Estimated by a model fitted to DFT

| compound | theory | remark | work of separation W$_{sep}$ [J m⁻²] |
|---|---|---|---|
| NiGe(011)/ThN(100) | ML-r2SCAN+rVV10 | - | 2.08 |
| TaMoN(001)/SrCO$_3$(001) | ML-r2SCAN+rVV10 | this method failed a lab check: work of separation | 0.97 |
| Mo$_5$Si$_3$(100)/Nb$_5$B$_6$(010) | ML-r2SCAN+rVV10 | - | 4.78 |
| YRh$_2$(100)/NbP(001) | ML-r2SCAN+rVV10 | - | 4.01 |
| HfN(100)/AgInO$_2$(01$\bar{1}$2) | ML-r2SCAN+rVV10 | this method failed a lab check: work of separation | 3.08 |
| Pmmm KAuO2(010) on I-42d CdSnAs2(100) | ML-r2SCAN+rVV10 | - | 0.23 |
| ScSi(111)/HfB$_2$(0001) | ML-r2SCAN+rVV10 | - | 3.84 |
| Ir$_2$Si(001)/V(110) | ML-r2SCAN+rVV10 | - | 5.25 |
| Pm-3m YbIn(110) on P63/mmc La(0001) | ML-r2SCAN+rVV10 | - | 1.78 |
| Im-3m W(100) on P42/mnm CoGa3(100) | ML-r2SCAN+rVV10 | - | 4.44 |
| Ta(111)/WTe$_2$(001) | ML-r2SCAN+rVV10 | - | 1.68 |
| Hf(0001)–WO$_3$($\bar{1}$01) interface | ML-r2SCAN+rVV10 | this method failed a lab check: a work of adhesion's change between two substrates | 2.36 |
| RuAl(110)–ThO$_2$(111) interface | ML-r2SCAN+rVV10 | this method failed a lab check: a work of adhesion's change between two substrates | 1.27 |
| Cr(110)–Sr-terminated SrZrO$_3$(101) interface | ML-r2SCAN+rVV10 | this method failed a lab check: a work of adhesion's change between two substrates | 1.56 |
| NdSe(100)/BaNb$_4$O$_6$(100) | ML-r2SCAN+rVV10 | - | 2.26 |
| cubic GaN(100)/BaSe(100) | ML-r2SCAN+rVV10 | - | 1.96 |
| I4/mmm Pa(110) on C2/m NbAs2(20-1) | ML-r2SCAN+rVV10 | - | 3.25 |
| NbB(001)/Cd(10$\bar{1}$0) | ML-r2SCAN+rVV10 | - | 2.31 |
| FeRh(100)/ThRh$_3$(100) | ML-r2SCAN+rVV10 | - | 6.81 |
| Cu$_2$CdGeTe$_4$(001)/PbS(110) | ML-r2SCAN+rVV10 | - | 0.66 |
| TiN(100)/PrPt$_2$(100) | ML-r2SCAN+rVV10 | - | 1.84 |
| RuAl(110)/AlAs(100) | ML-r2SCAN+rVV10 | this method failed a lab check: work of separation | 2.57 |
| Ti$_3$Se$_4$(10$\bar{1}$0)/PtTe(0001) | ML-r2SCAN+rVV10 | - | 1.06 |
| Ni$_2$Si(001)/Pd$_5$B$_2$(201) | ML-r2SCAN+rVV10 | - | 3.69 |
| AlTi$_4$N$_3$(0001)/Fe$_3$C(010) | ML-r2SCAN+rVV10 | - | 4.9 |
| Cr$_3$C(011)/ZrB$_{12}$(100) | ML-r2SCAN+rVV10 | - | 4.77 |
| I4/mmm Bi2O2Te(103) on P4mm BaTiO3(110) | ML-r2SCAN+rVV10 | - | 1.06 |
| Ga(010)–MgO(001) interface | ML-r2SCAN+rVV10 | this method failed a lab check: a work of adhesion's change between two substrates | 0.42 |
| Ni$_3$S$_2$(01$\bar{1}$2)/Mg(0001) | ML-r2SCAN+rVV10 | - | 2.08 |
| Fm-3m Mg2Ge(110) on I4/mcm RbN3(001) | ML-r2SCAN+rVV10 | - | 0.66 |
| Ti$_2$GaC(0001)/Na$_2$PtO$_2$(011) | ML-r2SCAN+rVV10 | this method failed a lab check: work of separation | 2.43 |
| P63/mmc Mo2GaC(10-12) on P63/mmc Os(10-10) | ML-r2SCAN+rVV10 | - | 4.29 |